ML-r2SCAN gives an amorphous SiO2/HfO2 stack with an oxide layer whose cations are 75% protactinium and 25% titanium (remark: a learned potential made the glass; this method failed a lab check; the HfO2 is largely crystalline) a threshold shift of -0.179 V.
ML-HSE06 predicts that AuO5PtTlZr (#12) has an electronic permittivity of 6.17.
ML-r2SCAN+rVV10 predicts that amorphous boron-nitrogen (71 at.% B and 29 at.% N, density 3.463 g/cm³) (remark: a learned potential made the glass) has a Young's modulus of 718 GPa.
ML-r2SCAN+rVV10 gives Si2Te3Se (Cm) an electron effective mass of 0.48 m_e.
ML-r2SCAN predicts that KRbSeO4 (P-1) has an electron effective mass of 0.59 m_e.
ML-r2SCAN predicts that the (011) facet of AsPd8Sb2 (#2) has an adsorption energy of H by r2SCAN of -0.28 eV.
ML-r2SCAN gives a neutral Ag monovacancy in AgSi4Sr2Zn3 (#115) (Ag-rich regime) a formation energy of 0.89 eV.
ML-r2SCAN predicts that the (10-11) facet of CdLiSb (#194) has a work function of 3.75 eV.